Formula; Space group; Theory; CBM effective mass [m₀]
Ni2InAl3S8; R-3m; ML-r²SCAN; 1.78
LiCrSiO4; P4122; ML-r2SCAN+U; 5.1
Gd2SnI2; P-3m1; ML-r2SCAN+rVV10; 0.35
Na3Ge(NH3)(CN)5·7H2O; P-1; ML-r2SCAN+rVV10; 1.27
SrHgSe2; Amm2; ML-r2SCAN+rVV10; 0.275
AgNiVO4; P-3m1; ML-r2SCAN+U; 3.3
Tl2TcI4Cl2; C2/m; ML-r2SCAN+rVV10; 1.96
CsKCd2P2; P-3m1; ML-r2SCAN+rVV10; 0.114